{"compound": "CuTi2B3", "space_group": "No. 63", "system": "(130) surface plane", "method": "ML-DFT-r2SCAN", "vacuum work function [eV]": 4.43}